Estimated by a model fitted to DFT

| compound | symmetry | system | functional | remark | result |
|---|---|---|---|---|---|
| HZO | Pc | substitutional lithium on the zirconium site paired with substitutional selenium on the oxygen site, ordered alloy | ML-estimated HSE06 | shallow levels aren't counted | transition level above valence band (-1/-3) 2.71 eV |
| α-quartz SiO2 | P3221 | C on Si's site next to Se on O's site | ML-estimated HSE06 | shallow levels aren't counted | transition level above valence band (+2/+1) 1.31 eV |
| disilicon dinitride oxide | Cmc2₁ | substitutional manganese on the silicon site paired with a vacant nitrogen site | ML-estimated HSE06 | shallow levels aren't counted | transition level above valence band (+2/+1) 0.37 eV |
| wurtzite AlN | P63mc | Fe on Al's site next to a vacancy of Al | ML-estimated HSE06 | shallow levels aren't counted | transition level above valence band (-1/-2) 2.38 eV |
| corundum (aluminium oxide) | - | substitutional lithium on the aluminum site paired with substitutional tin on the aluminum site | ML-HSE06 | shallow levels aren't counted | transition level above valence band (0/-1) 1.07 eV |
| wurtzite GaN | P63mc | Si on Ga's site next to a vacancy of N | estimated HSE06 | shallow levels aren't counted | transition level above valence band (+2/+1) 2.43 eV |
| monoclinic ZrO2 | P21/c | C on Zr's site next to interstitial H | surrogate HSE06 | shallow levels aren't counted | transition level above valence band (+1/-1) 3.28 eV |
| monoclinic hafnium dioxide | - | substitutional beryllium on the hafnium site paired with substitutional tantalum on the hafnium site | estimated HSE06 | shallow levels aren't counted | transition level above valence band (+2/+1) 0.51 eV |
| rhombohedral perovskite lanthanum aluminum oxide | - | substitutional nitrogen on the oxygen site paired with substitutional sodium on the lanthanum site | estimated HSE06 | shallow levels aren't counted | transition level above valence band (+2/+1) 0.97 eV |
| cassiterite (stannic oxide) | - | substitutional arsenic on the oxygen site paired with a native oxygen interstitial | ML-estimated HSE06 | shallow levels aren't counted | transition level above valence band (+5/+4) 0.66 eV |
| 4H-SiC | P63mc | interstitial Cu next to interstitial F | ML-HSE06 | shallow levels aren't counted | transition level above valence band (+2/0) 0.52 eV |
| beta-Ga2O3 | C2/m | C on O's site next to Se on O's site | estimated HSE06 | shallow levels aren't counted | transition level above valence band (+2/0) 2.19 eV |